Estimated by a model fitted to DFT

| crystal | method | remark | W_sep [J/m2] |
|---|---|---|---|
| Fm-3m SrO(100) on I4/m Ba2CaWO6(001) | ML-predicted r2SCAN+rVV10 | - | 0.94 |
| cubic Laves phase HfMo2 (100) on a tetragonal Si3Ge (112) [diamond structure (110)] substrate | ML-predicted r2SCAN+rVV10 | this method failed a lab check: work of separation | 4.58 |
| orthorhombic Ru5Si3 (010) on an orthorhombic Ti6Ge5 (010) substrate | ML-predicted r2SCAN+rVV10 | - | 4.3 |
| cubic Ca (110) on a Cu3Au-type HfIr3 (111) substrate | ML-predicted r2SCAN+rVV10 | - | 2.6 |
| monoclinic Sr2B2O5 (100) on a trigonal Cs2PtC2 (10-10) substrate | ML-predicted r2SCAN+rVV10 | - | 0.54 |
| tetragonal Co2B (110) on a face-centered cubic Au (100) substrate | ML-predicted r2SCAN+rVV10 | - | 3.46 |
| rutile-type IrO2 (100) on a monoclinic CoGe (001) substrate | ML-predicted r2SCAN+rVV10 | - | 2.9 |
| cubic TiIr3 (100) on a zinc-blende AgI (110) substrate | ML-predicted r2SCAN+rVV10 | this method failed a lab check: work of separation | 1.82 |
| tetragonal TaRu (110) on a D0a Cu3Al (100) substrate | ML-predicted r2SCAN+rVV10 | - | 4.1 |
| hexagonal NdGa2 (10-12) on a defect chalcopyrite ZnIn2Te4 (100) substrate | ML-predicted r2SCAN+rVV10 | this method failed a lab check: work of separation | 1.39 |
| Fddd TiGe2(010) on Fm-3m BaF2(110) | ML-predicted r2SCAN+rVV10 | this method failed a lab check: work of separation | 0.58 |
| A15 W (111) on a rhombohedral Ba2NF (0001) substrate | ML-predicted r2SCAN+rVV10 | this method failed a lab check: work of separation | 1.59 |